Approximate values from a learned model for materials that may not exist (not first-principles results).

crystal, method, interfacial dipole [eV]
tetragonal Cu₂ZnSnSe₄(100)/cubic NaCl(100), ML-r2SCAN+rVV10, -0.04